Output of a DFT surrogate:

At the ML-r2SCAN level, Ba2Sb2O2Se3 (C2/m) (remark: without LO-TO splitting) shows a top zone-centre optical mode of 620 cm⁻¹.
At the ML-DD-RSH-CAM level, a Ta$_\text{Mg}$ center in monoclinic Mg$_2$Ta$_2$O$_7$ (C2/m, No. 12) (remark: further charges may be stable) shows an acceptor ionization energy (0/−) of 6.3 eV.